Surrogate-model predictions

Crystal; System; Theory; Remark; Result
monoclinic HfO2; complex of interstitial K and the Co interstitial at nearest-neighbour separation; ML-estimated HSE06; shallow levels aren't counted; +3/+2 ionization level above the VBM 2.53 eV
4H-SiC; Ag-on-Si substitution with a single Mg atom replacing Si as its nearest neighbour; surrogate HSE06; -; binding energy (positive if they attract) (Fermi level at mid-gap) -0.31 eV